Estimated by a model fitted to DFT

Be on Si's site next to vanadium (V, which isn't a vacancy) on Si's site in 4H-SiC [P63mc] was studied in estimated HSE06 hybrid DFT, where its association energy (energy cost of separating the pair) for Be_Si′ + vanadium_Si× -> (Be_Si–vanadium_Si)′ equals 1.14 eV. Substitutional N on the O site and a single Cl interstitial side by side in α-Al2O3 was studied in estimated HSE06, where its binding energy of the +2 complex equals 1.28 eV. Within ML-r2SCAN, interstitial hafnium diffusion in LiTaO3 [R3c] (rhombohedral, charge +2) is found to have a migration barrier of 1.71 eV. The Ga_In-Ni_i pair in bixbyite In2O3 [Ia-3] was studied in ML-predicted HSE06, where its pair binding energy (Ga_In(0) + Ni_i(+1) → Ga_In–Ni_i(+1)) equals 0.35 eV. Within ML-predicted HSE06, the Ti_Zn–V_Zn complex carrying total charge 0 in ZnO (wurtzite) is found to have a migration barrier of 1.46 eV. Within ML-predicted HSE06, the nearest-neighbour configuration of substitutional Mo on the Hf site and interstitial H in monoclinic HfO2 [P21/c] (remark: shallow levels aren't counted) is found to have a transition level above valence band (-1/-2) of 4.82 eV. Within surrogate r2SCAN, the interstitial Pt atom in the +1 charge state in BAs [F-43m] (zinc-blende) is found to have a migration barrier of 1.25 eV. Within ML-predicted HSE06, a nearest-neighbor pair of a C_i interstitial and C on the Al site in wurtzite AlN (remark: shallow levels aren't counted) is found to have a +2/+1 level, VBM-referenced of 1.51 eV.